* CaMgB [Immm]: ML-r²SCAN average volume per atom 21.8 Å³/atom
* SrMgCu2Ni2 [P-3m1]: ML-r²SCAN average volume per atom 17.3 Å³/atom
* Pd2Cu10AuMg3Sb2 [I4/mmm]: ML-r²SCAN average volume per atom 14.8 Å³/atom
* Rh2MgPt4Si3 [P-4m2]: ML-r²SCAN average volume per atom 14.7 Å³/atom
* BaSc7N8 [Fm-3m]: ML-r²SCAN average volume per atom 12.4 Å³/atom
* TaMo2AgC [P4/mmm]: ML-r²SCAN average volume per atom 14.5 Å³/atom
* Sn3PdSe3S5 [P222_1]: ML-r2SCAN+rVV10 average volume per atom 24.2 Å³/atom
* Hf3WAu2Al3 [P-62m]: ML-r²SCAN average volume per atom 18.1 Å³/atom